Approximate values from a learned model for known or invented materials (not simulated directly)

Fm-3m Co(100) on Fd-3m C(100) was studied in ML-r²SCAN+rVV10 (remark: this method failed a lab check), where its work of separation W<sub>sep</sub> equals 4.62 J m⁻².
Within ML-r²SCAN+rVV10, monoclinic CuAl(10-1)/TiO<sub>2</sub>(110) [P4<sub>2</sub>/mnm] (remark: this method failed a lab check) is found to have a work of separation W<sub>sep</sub> of 1.45 J m⁻².
cubic SrO(100)/hexagonal Be(10-11), fit 3 was studied in ML-r²SCAN+rVV10 (remark: this method failed a lab check), where its work of separation W<sub>sep</sub> equals 1.09 J m⁻².
γ-Bi<sub>2</sub>MoO<sub>6</sub>(100)/NaCl-type NdTe(100) was studied in ML-r²SCAN+rVV10 (remark: this method failed a lab check), where its work of separation W<sub>sep</sub> equals 1.71 J m⁻².
Within ML-r²SCAN+rVV10, antiperovskite Ti<sub>3</sub>InN(100)/hexagonal CdS(11-20) (remark: this method failed a lab check) is found to have a work of separation W<sub>sep</sub> of 1.77 J m⁻².
tetragonal ZrO<sub>2</sub>(001)/orthorhombic Sc<sub>2</sub>Te<sub>3</sub>(001) was studied in ML-r²SCAN+rVV10 (remark: this method failed a lab check), where its work of separation W<sub>sep</sub> equals 0.83 J m⁻².
Ibam V6Si5(110) on Pnma Bi2S3(100) was studied in ML-r²SCAN+rVV10 (remark: this method failed a lab check), where its work of separation W<sub>sep</sub> equals 1.77 J m⁻².
monoclinic LaTaO<sub>4</sub>(100)/C-type Dy<sub>2</sub>O<sub>3</sub>(110) was studied in ML-r²SCAN+rVV10 (remark: this method failed a lab check), where its work of separation W<sub>sep</sub> equals 2.08 J m⁻².
tetragonal Ca<sub>4</sub>Sb<sub>2</sub>O(001)/tetragonal Pr<sub>2</sub>O<sub>2</sub>Te(101) was studied in ML-r²SCAN+rVV10 (remark: this method failed a lab check), where its work of separation W<sub>sep</sub> equals 0.98 J m⁻².
cubic TaN(100)/B20 PdGa(100) was studied in ML-r²SCAN+rVV10 (remark: this method failed a lab check), where its work of separation W<sub>sep</sub> equals 1.87 J m⁻².
Within ML-r²SCAN+rVV10, orthorhombic FeP<sub>2</sub>(010)/cubic V<sub>3</sub>Si(110) (remark: this method failed a lab check) is found to have a work of separation W<sub>sep</sub> of 4.69 J m⁻².
hexagonal C(0001)/tetragonal MoSi<sub>2</sub>(001) was studied in ML-r²SCAN+rVV10 (remark: this method failed a lab check), where its work of separation W<sub>sep</sub> equals 0.37 J m⁻².
hexagonal YCu<sub>5</sub>(10-10)/trigonal Ge<sub>2</sub>As<sub>2</sub>Te<sub>5</sub>(0001) was studied in ML-r²SCAN+rVV10 (remark: this method failed a lab check), where its work of separation W<sub>sep</sub> equals 1.80 J m⁻².
Within ML-r²SCAN+rVV10, cubic CdSe(110)/orthorhombic K<sub>2</sub>S<sub>3</sub>(110) (remark: this method failed a lab check) is found to have a work of separation W<sub>sep</sub> of 0.38 J m⁻².
Within ML-r²SCAN+rVV10, P42/mnm MgF2(100) on F-43m BeTe(100), fit 2 (remark: this method failed a lab check) is found to have a work of separation W<sub>sep</sub> of 0.71 J m⁻².
Within ML-r²SCAN+rVV10, cubic ZrIr<sub>3</sub>(100)/monoclinic LaNbO<sub>4</sub>(010) (remark: this method failed a lab check) is found to have a work of separation W<sub>sep</sub> of 1.83 J m⁻².
Within ML-r²SCAN+rVV10, orthorhombic Mo<sub>2</sub>C(101)/hexagonal LaGa<sub>2</sub>(0001) (remark: this method failed a lab check) is found to have a work of separation W<sub>sep</sub> of 3.50 J m⁻².
Within ML-r²SCAN+rVV10, P-421m BaSe3(100) on Fm-3m Rb2O(110), fit 3 (remark: this method failed a lab check) is found to have a work of separation W<sub>sep</sub> of 0.69 J m⁻².
Within ML-r²SCAN+rVV10, tetragonal MgF<sub>2</sub>(100)/hexagonal Ge<sub>3</sub>N<sub>4</sub>(10-10) (remark: this method failed a lab check) is found to have a work of separation W<sub>sep</sub> of 0.87 J m⁻².
cubic BaS(100)/zinc-blende BeTe(110) was studied in ML-r²SCAN+rVV10 (remark: this method failed a lab check), where its work of separation W<sub>sep</sub> equals 0.29 J m⁻².
cubic ScPt(110)/fcc Pt(111) was studied in ML-r²SCAN+rVV10 (remark: this method failed a lab check), where its work of separation W<sub>sep</sub> equals 4.15 J m⁻².
Within ML-r²SCAN+rVV10, tetragonal Ga<sub>2</sub>AsP(001) [zincblende (100)]/cubic La<sub>2</sub>O<sub>3</sub>(110) (remark: this method failed a lab check) is found to have a work of separation W<sub>sep</sub> of 1.52 J m⁻².
I41/amd ThCl4(001) on R3m InSe(0001) was studied in ML-r²SCAN+rVV10 (remark: this method failed a lab check), where its work of separation W<sub>sep</sub> equals 0.18 J m⁻².
Within ML-r²SCAN+rVV10, rhombohedral Bi<sub>2</sub>Se<sub>3</sub>(0001)/rhombohedral LaCuO<sub>2</sub>(01-12) (remark: this method failed a lab check) is found to have a work of separation W<sub>sep</sub> of 0.40 J m⁻².